Estimates, from a fitted model

Columns: ML-estimated highest zone-centre phonon frequency [meV]; ML-estimated volume per atom [Å^3]; ML-estimated characteristic Debye temperature [K]; ML-estimated total thermal conductivity [W/m·K]; ML-estimated enthalpy of formation from the elements [eV/at.]
Bi4Fe3LaO12 | 81.5 13.47 315 1.93 -1.78
InPrSi2 | 41.5 22.0 281 18.0 -0.53
CPbTa2 | 78.3 16.11 244 24.6 -0.35
P3S9Tb | 76.6 24.4 221 1.39 -0.71
Ba2IKO6 | 89.5 16.11 323 1.42 -2.06
EuOsSn3 | 25.8 23.8 200 6.5 -0.42
Br2O5 | 111 15.94 222 2.19 0.03
ReS7Sc2Tl | 54.0 22.2 236 1.65 -1.19